Estimates for ideal, clean interfaces

Compound	Functional	Remark	Ideal work of separation [J/m2]
CrSi2-type NbGe₂(101̄0)/cubic Li₂S(110) interface	surrogate r2SCAN+rVV10	this method failed a lab check: work of separation	0.94